Estimates, from a fitted model

Columns: ML-estimated band gap [electron volts]; ML-estimated melting point [K]; ML-estimated heat of formation [eV per atom]; ML-estimated Hill shear modulus [GPa]
CsDyO12P4 | 7.39 1232 -2.8 26.7
Rb0.05Cs1.95BaC2O6 | 5.69 1050 -2.2 10.8
Na1.2Ag0.8H6PbO6 | 2.77 657 -1.0 17.2
ScSrBO3F2 | 5.92 1490 -3.6 43.7
B2ZnS4 (space group Fd-3m) | 3.20 1291 -0.71 55
Hf0.24Ti0.76Se2 | 0.11 1403 -1.3 23.5
AgVRb2O4 (space group Fddd) | 2.89 1044 -1.9 11.5
Ag15P4O16Cl3 | 2.68 1018 -1.2 13.2